Output of a DFT surrogate for possibly hypothetical materials:

Formula & Space group & Method & Remark & Estimated VBM–CBM gap [eV] \\
\hline
ThC & P6₃mc & ML-DD-r2SCANH & - & 0.66 \\
Ca₃FeS & Cm & ML-HSE06 & - & 0.00 \\
Y₂TeO₆ & P2₁/c & ML-HSE06 & - & 5.44 \\
Mg2Cd2SSe3 & C2 & ML-DD-r2SCANH with spin-orbit coupling & - & 3.25 \\
Rb₆Cr₆SiPb₃Se₂₀ & P1̄ & ML-HSE06 & - & 1.56 \\
Cs3KTa4N8 & P4mm & ML-HSE06 & - & 2.18 \\
RbSO₄F & P1̄ & ML-HSE06 & - & 5.31 \\
BaMg₉Ag₂ & I4₁/amd & ML-HSE06 & - & 0.00 \\
KScGeSe₄ & P2₁ & ML-DD-r2SCANH with spin-orbit coupling & - & 2.84 \\
Rb₂LiCaPu₂Cl₁₂ & Cc & ML-HSE06 & - & 0.81 \\
Dy9As16RhAu9 & P-1 & ML-HSE06 & 4f levels left out & 0.00 \\
MnVI₆ & C2/m & ML-HSE06 & - & 0.00 \\
C₁₀H₁₄Cu₂N₄O₈ & P312 & ML-DD-RSH-CAM with spin-orbit coupling & - & 5.84 \\
K₂UO₄ & I4/mmm & ML-DD-r2SCANH with spin-orbit coupling & - & 5.03 \\
GeS₂ & P3̄m1 & ML-GW (G0W0 from HSE06) & - & 1.90 \\
CaB₃N₄H & P2₁/c & ML-HSE06 & - & 4.50 \\
K₂NbCl₆ & P4/mnc & ML-HSE06 & - & 1.49 \\
Ge7W(V2O7)8 & P1 & ML-HSE06 & - & 1.38 \\
HfPO₄ & Cm & ML-HSE06 & - & 5.79 \\
Tl₆ICl₅ & Pnnm & ML-HSE06+D3 & - & 2.83 \\
Cd₁₆Bi₃₁AsO₆₄ & Cm & ML-HSE06 & - & 2.49 \\
CaSc₂HfS₆ & R3 & ML-HSE06 & - & 2.85 \\
Ba2(OH)2ICl & P3m1 & ML-GW (G0W0 from HSE06) & - & 6.46 \\
TiMnMoGe & P21/c & ML-HSE06 & - & 0.00 \\
Zn₃ScN₃ & R3̄ & ML-HSE06 & - & 2.11 \\
SrZnS₂ & Cmc2₁ & ML-HSE06+D3 & - & 3.07 \\
GeOBr₂ & Imm2 & ML-HSE06+D3 & - & 4.08 \\
Ba2Rh3O9 & I23 & ML-HSE06 & - & 0.08 \\
ZnSnSbN & Cc & ML-GW (G0W0 from HSE06) & - & 0.47 \\
BiNiSe & F4̄3m & ML-HSE06 & - & 0.00 \\
ZnAl₂W₄O₁₆ & C2/c & ML-HSE06 & - & 5.06 \\
BiCd₂Cl₇ & P2₁ & ML-HSE06 & - & 4.47 \\